K9Ca2Cu3O6F10 (space group Cm)
functional: ML-r2SCAN+rVV10
energy offset between the first and second valence bands: 0.049 eV

ordered Sr₁.₅Ba₀.₅O₃ (space group Cmc2₁)
functional: ML-r2SCAN
vibrational free energy F_vib at T = 50 K: 45.4 meV atom⁻¹

LaY₄Ag (space group P4/mmm)
functional: ML-r2SCAN
single-crystal elastic constant C33: 60 GPa

Ta₂Pd₄Co (space group C2/m)
functional: ML-r2SCAN
Poisson's ratio σ: 0.339

VScRuGa (space group P4mm)
functional: ML-r2SCAN
spontaneous magnetization: 0.095 T

RuSiO4 (space group P-421m)
functional: ML-r2SCAN and HSE06
maximum e_31,f of a clamped film: 0.41 C m⁻²

Sr₂In₂GeTeSe₆ (space group P2₁)
functional: ML-HSE06
estimated direct band gap: 2.21 eV

FeCa₄Te₅ (space group C2/m)
functional: ML-r2SCAN+rVV10 and r2SCAN
integrated intensity of the strongest infrared absorption band: 524 km/mol

LiTlThS₃ (space group Cmcm)
functional: ML-r2SCAN+rVV10 and r2SCAN
electron Fröhlich parameter α_e: 3.03

Ca₂InAg₆ (space group P6/mmm)
functional: ML-r2SCAN
shear-wave speed c_s: 1.54 km/s

Li₃Te (space group Cmcm)
functional: ML-r2SCAN
E-modulus: 36.0 GPa

La₂Ni₃ZnSn₄ (space group P-4m2)
functional: ML-r2SCAN
K: 95 GPa

CuSe3O9 (space group C2221)
functional: ML-r2SCAN and HSE06
highest piezoelectric harvester figure of merit: 0.51 GPa

BeGeAsP (space group Cc)
functional: ML-r2SCAN
total IR intensity: 799 km/mol

Rh₄SiS₃ (space group Cmmm)
functional: ML-r2SCAN
optical reflectivity R at 550 nm: 49.6 %

InTe₁₀Pt₂Pb (space group Cmm2)
functional: ML-r2SCAN
optical reflectivity R at 633 nm: 61.6 %